Estimates for ideal, clean interfaces

orthorhombic Y3Ge4(001) with a tetragonal Nb4O5(100) overlayer / ML-r2SCAN+rVV10 / work of separation 2.58 J/m²
orthorhombic BaAg2(011) with a cubic YbHg(100) overlayer / ML-r2SCAN+rVV10 / work of separation 1.45 J/m²
hexagonal Sr(0001) with a hexagonal Ta2GaC(0001) overlayer / ML-r2SCAN+rVV10 / work of separation 2.45 J/m²
bct In(101) with a hexagonal MoN(10-10) overlayer / ML-r2SCAN+rVV10 / work of separation 1.53 J/m²
I-43d Cu15Si4(100) on P63/mmc Zn(0001) / ML-r2SCAN+rVV10 / work of separation 2.2 J/m²
Chevrel-phase Mo3Te4(01-12) with a face-centered cubic Pt(111) overlayer / ML-r2SCAN+rVV10 / work of separation 1.51 J/m²
cubic Li2Te(111) with a hexagonal MoTe2(0001) overlayer / ML-r2SCAN+rVV10 / work of separation 0.28 J/m²
cubic Na2S(110) with a tetragonal Hf5Te4(100) overlayer / ML-r2SCAN+rVV10 (remark: this method failed a lab check: work of separation) / work of separation 0.31 J/m²